* amorphous Sb39Ge32S29: ML-r²SCAN+rVV10 (remark: a learned potential made the glass) energy of formation 0.0 eV atom⁻¹
* amorphous Sb95La5 oxide: ML-r²SCAN+rVV10 (remark: a learned potential made the glass) energy of formation -1.5 eV atom⁻¹
* non-crystalline ZrO₂–Ga₂O₃–SnO₂ (63.7 mol% ZrO₂, 25 mol% Ga₂O₃, 11.2 mol% SnO₂): ML-r²SCAN+rVV10 (remark: a learned potential made the glass) energy of formation -2.9 eV atom⁻¹
* non-crystalline SnO₂–HfO₂ (69 mol% SnO₂, 31 mol% HfO₂): ML-r²SCAN+rVV10 (remark: a learned potential made the glass) energy of formation -2.3 eV atom⁻¹
* amorphous Si39Cu25Zr20B16 oxide: ML-r²SCAN+rVV10 (remark: a learned potential made the glass) energy of formation -2.7 eV atom⁻¹
* non-crystalline Te₇₆S₂₄ (at.%): ML-r²SCAN+rVV10 (remark: a learned potential made the glass) energy of formation 0.1 eV atom⁻¹
* amorphous Zn57Pt43 oxynitride with 5% N: ML-r²SCAN+rVV10 (remark: a learned potential made the glass) energy of formation -1.3 eV atom⁻¹
* amorphous Fe62P30Si8: ML-r²SCAN (remark: a learned potential made the glass) energy of formation -0.1 eV atom⁻¹
* amorphous B77Ir23: ML-r²SCAN (remark: a learned potential made the glass) energy of formation 0.0 eV atom⁻¹
* amorphous Ta13In17Se52S18: ML-r²SCAN+rVV10 (remark: a learned potential made the glass) energy of formation -0.6 eV atom⁻¹
* non-crystalline HfO₂–B₂O₃–TiO₂–SrO (70.3 mol% HfO₂, 9.9 mol% B₂O₃, 11 mol% TiO₂, 8.8 mol% SrO): ML-r²SCAN+rVV10 (remark: a learned potential made the glass) energy of formation -3.5 eV atom⁻¹
* non-crystalline Hf₀.₆₇Si₀.₂₁Y₀.₁₂O₀.₉₇N₀.₆₅: ML-r²SCAN+rVV10 (remark: a learned potential made the glass) energy of formation -2.8 eV atom⁻¹
* non-crystalline B₆₁N₂₀Si₁₉ (mass density 1.791 g cm⁻³): ML-r²SCAN+rVV10 (remark: a learned potential made the glass) energy of formation 0.0 eV atom⁻¹
* non-crystalline La₂O₃–Ta₂O₅–SiO₂ (28.2 mol% La₂O₃, 24.4 mol% Ta₂O₅, 47.3 mol% SiO₂): ML-r²SCAN+rVV10 (remark: a learned potential made the glass) energy of formation -3.3 eV atom⁻¹
* amorphous Hf65Al31Si4 oxynitride with 50% N: ML-r²SCAN+rVV10 (remark: a learned potential made the glass) energy of formation -2.5 eV atom⁻¹
* non-crystalline As₃₂Se₂₄S₄₄ (at.%): ML-r²SCAN+rVV10 (remark: a learned potential made the glass) energy of formation 0.0 eV atom⁻¹
* non-crystalline HfO₂–Al₂O₃–ZrO₂–MgO (33.5 mol% HfO₂, 15.6 mol% Al₂O₃, 30.1 mol% ZrO₂, 20.8 mol% MgO): ML-r²SCAN+rVV10 (remark: a learned potential made the glass) energy of formation -3.5 eV atom⁻¹
* amorphous La33As5Se62: ML-r²SCAN+rVV10 (remark: a learned potential made the glass) energy of formation -1.6 eV atom⁻¹
* non-crystalline Al₈₀H₂₀ (mass density 2.066 g cm⁻³): ML-r²SCAN+rVV10 (remark: a learned potential made the glass) energy of formation 0.1 eV atom⁻¹
* non-crystalline Al₁₄Ag₁₃Si₁₉Se₅₄ (at.%): ML-r²SCAN+rVV10 (remark: a learned potential made the glass) energy of formation -0.5 eV atom⁻¹
* amorphous Sn58B29Zn8In5 oxide: ML-r²SCAN+rVV10 (remark: a learned potential made the glass) energy of formation -1.9 eV atom⁻¹
* amorphous W52Ta32La16 oxide: ML-r²SCAN+rVV10 (remark: a learned potential made the glass) energy of formation -2.7 eV atom⁻¹
* a-Ag₃₀Ta₂₃Hf₂₃Sb₂₄ (at.%): ML-r²SCAN+rVV10 (remark: a learned potential made the glass) energy of formation 0.0 eV atom⁻¹
* amorphous Si62H18Nb10O10 at 2.115 g/cm³: ML-r²SCAN+rVV10 (remark: a learned potential made the glass) energy of formation -0.3 eV atom⁻¹